ML-r2SCAN with HSE06 band edges gives an OsO₂/AlGaSb₂(110) Schottky junction (remark: this method failed a lab check) an electron injection barrier of 0.59 eV.
ML-HSE06 with spin–orbit coupling gives the Al₀.₈₁₂₅Ga₀.₁₈₇₅As/Hg₀.₆₈₇₅Mg₀.₃₁₂₅S₀.₉₃₇₅Se₀.₀₆₂₅ heterojunction, (001) orientation, at the in-plane lattice constant of GaAs (remark: this method failed a lab check) a conduction band discontinuity ΔE_c (positive if higher in Hg₀.₆₈₇₅Mg₀.₃₁₂₅S₀.₉₃₇₅Se₀.₀₆₂₅) of -1.25 eV.
ML-HSE06 gives MgTi8Sn7O24 (P1) an estimated E_g of 2.38 eV.
ML-r2SCAN gives the strontium thallium antimonide SrTl₁₀Sb (P6̄2m) an E_form of -0.14 eV per atom.
ML-HSE06 predicts that the hafnium titanium nitride HfTi₂N₂ (Immm) has an estimated E_g of 0.00 eV.
ML-r2SCAN+rVV10 gives melt-quenched amorphous Ge₄Sb₈₇Ta₉ (remark: a learned potential made the glass) an energy of formation of 0.10 eV per atom.
ML-r2SCAN with hybrid band edges gives the amorphous Al₀.₈Ga₀.₂O₁.₅/InP interface (remark: a learned potential made the glass; this method failed a lab check) a conduction band discontinuity ΔE_c (positive if higher in Al₀.₈Ga₀.₂O₁.₅) of 2.19 eV.
ML-r2SCAN predicts that the niobium indium carbide Nb₃InC (Pm3̄m) has an estimated E_g of 0.00 eV.
ML-RPBE predicts that the (110) surface of Mn4Co5 (I4/mmm) has a hydrogen adsorption energy calculated with the RPBE functional of -0.56 eV.
ML-r2SCAN gives Sr2V2O7 (P-1) a m_e* of 18.6 m_e.
an ML model of the study of adsorption in HSE06 (starting from r2SCAN+rVV10's structures) predicts that the (11-20) surface of HgGa4Sb4S (R3m) has a ΔE_O* (HSE06) of 0.93 eV.
ML-RPBE predicts that La₂Cu₃Ge₂Rh₈(0001) surface (P3̄1m) has a RPBE E_ad(OH) of -0.44 eV.
an ML model of the study of adsorption in HSE06+D4 (starting from r2SCAN+rVV10's structures) gives CsBeZn₂CuTe₄(102) surface (P1) an energy of adsorption of sulfur from D4-corrected HSE06 of -0.09 eV.
ML-r2SCAN gives a dilute Hf solute in W (Pm-3n) an enthalpy of dissolution of the solute from its elemental form of 0.24 eV.
ML-r2SCAN+U predicts that Ni₇CrP₁₆O₄₈ (C2/m) has a bulk modulus K of 82 GPa.
ML-r2SCAN predicts that a NbNi₃/ZnO(0001̄) Schottky junction has an areal energy density of the interface of 0.56 J/m2.